ML estimates for materials that may not exist (not simulated directly)

ML-r2SCAN+rVV10 run on Ti(0001) [P6_3/mmc]/MgBr2(0001) [P-3m1] (remark: this method failed a lab check) finished: ideal work of separation = 0.38 J/m^2
ML-r2SCAN+rVV10 run on Fm-3m YP(100) on Pmc21 AlInN2(010) [wurtzite (10-10)] (remark: this method failed a lab check) finished: ideal work of separation = 1.36 J/m^2